Estimates, from a fitted model

# ML-estimated Debye temperature [K]; ML-estimated shear modulus μ [GPa]; ML-estimated energy of formation [eV atom⁻¹]; ML-estimated modulus of compression [GPa]
PrCr6Ge6 | 447 80 -0.26 117
Sr2CuTe0.7W0.3S6 | 250 19.2 -1.10 40.8
Cs₂₁Tl₃Se₁₂O₁₆ | 139 8.6 -1.38 19.1
Co₁.₄₂Fe₀.₅₈CrGa | 396 70 -0.15 182
Ni0.85Se4V1.9Zn0.1 | 272 36.4 -0.75 82
TlIn | 86.4 5.4 -0.03 34.4
MgSn₂ | 203 16.0 -0.14 42.1
Ta₁.₂₈Pt₂Sn₁.₇₂ | 227 52 -0.48 160
Hf₇Co₃B₈ | 500 151 -0.85 211
CsCuHfTe₃ [Pnma] | 149 15.4 -0.92 27.5
NdP₃Ru₄ | 397 92 -0.83 185
Nd₃CrO₆ | 423 69 -3.44 150
Ca3ZnPtO6 | 438 60 -2.36 142
AlCaGe | 286 33.1 -0.52 52
Sc₃Ag | 286 28.1 -0.19 68
V₀.₂₇Ti₀.₇₃Se₂ | 220 20.6 -1.07 41.4